{"compound": "Li3Ag3P2S8", "space_group": "I-42m", "method": "ML-DFT-r2SCAN", "mean linear thermal expansion at 300 K [ppm/K]": 14.8}
{"compound": "SrMoO4", "space_group": "P2_1/c", "method": "ML-DFT-r2SCAN", "mean linear thermal expansion at 300 K [ppm/K]": 13.9}
{"compound": "GaNi6Sn2Pd3", "space_group": "P6_3mc", "method": "ML-r2SCAN, quasi-harmonic to first order", "mean linear thermal expansion at 300 K by r2SCAN [10⁻⁶/K]": 13.5}
{"compound": "Zr9Sc3Re2Bi4", "space_group": "P1", "method": "ML-r2SCAN+rVV10", "mean linear thermal expansion at 300 K [ppm/K]": 8.7}
{"compound": "KAgPaTe3", "space_group": "Cmcm", "method": "ML-r2SCAN+rVV10", "mean linear thermal expansion at 300 K [ppm/K]": 19.2}
{"compound": "ordered KSb0.25As0.75", "space_group": "P-43m", "method": "ML-r2SCAN+rVV10", "mean linear thermal expansion at 300 K [ppm/K]": 26.5}
{"compound": "Ir2Co3", "space_group": "P6_3/mmc", "method": "ML-DFT-r2SCAN", "mean linear thermal expansion at 300 K [ppm/K]": 9.7}
{"compound": "Hf3Fe4IrPd4", "space_group": "P31m", "method": "ML-r2SCAN, quasi-harmonic to first order", "mean linear thermal expansion at 300 K by r2SCAN [10⁻⁶/K]": 9.7}